Estimates only: a machine-learned model predicted what each named method would give, and no value below is a calculation or measurement. Some random noise has been added.

System: Al at an interstitial site complexed with a Ta dopant on a Ge site in zinc-blende SiGe (F-43m, chemically ordered alloy); functional: surrogate HSE06; E$_{bind}$ for neutral defects (energy released on pairing): 1.7 eV.
According to surrogate HSE06, the interstitial detachment energy (cost of moving the added interstitial far from the cluster, all species neutral) for the Ni_i defect bound to a complex of one vacancy and two Bi on adjoining lattice sites in diamond-cubic Ge (Fd-3m) equals 1.7 eV.
Surrogate HSE06 E_bind (neutral defects, positive means attraction) for the N–Ru complex (N_{Ge}–Ru_{i}) in zincblende SiGe (F-43m, ordered alloy): about 1.90 eV.
For a Be–O defect pair (BeSi–OSi) in silicon, the Eb (energy released on pairing) for neutral defects expected from surrogate HSE06 is about 2.3 eV.
The value we adopt for the surrogate HSE06 cumulative binding energy of a single S3AsV defect in diamond-cubic Ge (Fd-3m) (remark: all defects neutral) is 7.9 eV.
The surrogate HSE06 number for the association energy (neutral pair from neutral constituents, energy cost of separating the pair) of the Ag-Ti pair (Agᵢ–Ti_Si) in diamond cubic Si is 2.6 eV.
The short answer is that the surrogate HSE06 binding energy (positive if they attract) (between neutral defects) for F on Si's site next to Li on Ge's site in zinc-blende SiGe (F-43m, an ordered alloy) is 3.41 eV.
Based on surrogate HSE06, the attachment energy (one extra neutral interstitial joining a neutral cluster, positive if bound) for an extra molybdenum atom between lattice sites held at a vacancy with two In on neighbouring lattice sites in Si-I is estimated at about 1.8 eV.
Surrogate HSE06 predicts the binding energy of the added interstitial for one copper atom in an interstitial position added to a vacancy whose nearest neighbours include three Be in diamond cubic Si (Fd-3m) (remark: all defects neutral) to be about 2.27 eV.
In the surrogate HSE06 description of a cluster of one Se substituted next to a vacancy in Ge with the ruthenium interstitial attached, the capture energy (drop in energy on adding one neutral interstitial to the neutral cluster) is 3.52 eV.
For the binding energy Eb (neutral defects, positive means attraction) of Ga on Ge's site next to Ga on Ge's site in diamond-cubic Ge (Fd-3m), surrogate HSE06 yields 0.1 eV.
The value we adopt for the surrogate HSE06 pair binding energy (energy released on pairing) for neutral defects of Ti on Si's site next to interstitial F in diamond cubic Si (Fd-3m) is 1.6 eV.
